Surrogate-model predictions

We ran ML-HSE06 on As migration by the vacancy mechanism in La2O3 (P-3m1) (hexagonal, on La's site, paired with a vacancy of La, charge -3) and found that its migration barrier is 1.82 eV. When a complex of F incorporated on the Te sublattice and Se incorporated on the Te sublattice (FTe–SeTe) in ZnTe is calculated with surrogate HSE06, the complex binding energy (> 0 is attractive) for F_Te (q = -1) + Se_Te (q = 0) → (F_Te-Se_Te) (q = -1) is 0.25 eV. When a complex of Al incorporated on the Si sublattice and Hf incorporated on the Si sublattice (AlSi–HfSi) in Si2N2O (Cmc2_1) is calculated with ML-HSE06, the complex binding energy (> 0 is attractive) for Al_Si (q = +1) + Hf_Si (q = 0) → (Al_Si-Hf_Si) (q = +1) is 0.29 eV. We ran ML-r2SCAN on P diffusing interstitially in ZnSe (+1 charge state) and found that its migration barrier is 0.72 eV. We ran ML-predicted HSE06 on a complex of As incorporated on the Ge sublattice and Zn incorporated on the Ge sublattice (AsGe–ZnGe) in tetragonal GeO2 and found that its complex binding energy (> 0 is attractive) for As_Ge (q = +1) + Zn_Ge (q = 0) → (As_Ge-Zn_Ge) (q = +1) is 0.36 eV. When a complex of an Al substitutional and the Cr interstitial (Al_C–Cr_i) in C (Fd-3m) is calculated with surrogate HSE06, the complex binding energy (> 0 is attractive) for Al_C (q = -1) + Cr_i (q = +1) → (Al_C-Cr_i) (q = 0) is 1.91 eV. When a complex of Ta incorporated on the Hf sublattice and the Cu interstitial (Ta_Hf–Cu_i) in monoclinic HfO2 is calculated with estimated HSE06, the complex binding energy (> 0 is attractive) for neutral defects is 0.66 eV. We ran ML-predicted HSE06 on a complex of Hf incorporated on the Be sublattice and the Fe interstitial (Hf_Be–Fe_i) in α-BeO (remark: shallow levels aren't counted) and found that its (0/−) thermodynamic transition level above the valence band edge is 8.11 eV. We ran ML-HSE06 on Si on Ga's site next to Te on O's site in β-Ga2O3 (C2/m) and found that its complex binding energy (> 0 is attractive) for E_F at the CBM is -0.17 eV. We ran ML-estimated r2SCAN on Mn diffusing interstitially in ZnO (+3 charge state) and found that its migration barrier is 0.87 eV. When a complex of Na incorporated on the Al sublattice and O incorporated on the N sublattice (NaAl–ON) in AlN is calculated with ML-estimated HSE06, the complex binding energy (> 0 is attractive) for neutral defects is 5.87 eV. We ran surrogate HSE06 on Mg on Ga's site next to interstitial F in zinc-blende GaAs (F-43m) and found that its complex binding energy (> 0 is attractive) for E_F at the CBM is 0.01 eV. When Si-vacancy-assisted migration of Si-site W in Si (-1 charge state) is calculated with surrogate r2SCAN, the migration barrier is 1.96 eV. We ran surrogate HSE06 on Ga on Si's site next to interstitial vanadium (V, which isn't a vacancy) in 4H-SiC (P63mc) (remark: shallow levels aren't counted) and found that its (+/0) thermodynamic transition level below the conduction band edge is 1.17 eV. We ran surrogate r2SCAN on Ag diffusing interstitially in tetragonal ZrO2 (P4_2/nmc) (+2 charge state) and found that its migration barrier is 1.91 eV. When a complex of As incorporated on the F sublattice and a native Ca interstitial (As_F–Ca_i) in cubic CaF2 is calculated with ML-predicted HSE06 (remark: shallow levels aren't counted), the (0/−) thermodynamic transition level above the valence band edge is 9.42 eV. We ran estimated HSE06 on a complex of Nb incorporated on the B sublattice and P incorporated on the N sublattice (NbB–PN) in BN (F-43m) and found that its complex binding energy (> 0 is attractive) for E_F at midgap is 0.23 eV. We ran ML-predicted HSE06 on a complex of the Fe interstitial and the H interstitial (Fe_i–H_i) in zinc-blende ZnS (F-43m) (remark: shallow levels aren't counted) and found that its (2+/+) thermodynamic transition level above the valence band edge is 1.05 eV. When a complex of Ti incorporated on the Hf sublattice and the Na interstitial (Ti_Hf–Na_i) in ordered Hf0.5Zr0.5O2 (Pc) (long-range-ordered alloy) is calculated with ML-HSE06, the complex binding energy (> 0 is attractive) for E_F at the CBM is 0.39 eV. When a complex of La incorporated on the Al sublattice and the Cu interstitial (La_Al–Cu_i) in alpha-Al2O3 (R-3c) is calculated with ML-HSE06, the complex binding energy (> 0 is attractive) for La_Al (q = 0) + Cu_i (q = +3) → (La_Al-Cu_i) (q = +3) is 0.5 eV. We ran ML-estimated HSE06 on a complex of Cu incorporated on the Sc sublattice and the Sc vacancy (CuSc–VSc) in cubic Sc2O3 (Ia-3) (remark: shallow levels aren't counted) and found that its (0/−) thermodynamic transition level above the valence band edge is 1.68 eV. When a complex of S incorporated on the N sublattice and the Co interstitial (S_N–Co_i) in GaN is calculated with surrogate HSE06, the complex binding energy (> 0 is attractive) for neutral defects is -0.55 eV. When Mn on Mo's site next to Sc on Mo's site in 2H-MoS2 (P63/mmc) is calculated with ML-HSE06, the complex binding energy (> 0 is attractive) for Mn_Mo (q = 0) + Sc_Mo (q = -2) → (Mn_Mo-Sc_Mo) (q = -2) is 0.17 eV. When a complex of Al incorporated on the In sublattice and Fe incorporated on the Ga sublattice (AlIn–FeGa) in CuAu-I ordered In0.5Ga0.5As (long-range-ordered alloy) is calculated with ML-predicted HSE06 (remark: shallow levels aren't counted), the (0/−) thermodynamic transition level below the conduction band edge is 0.26 eV.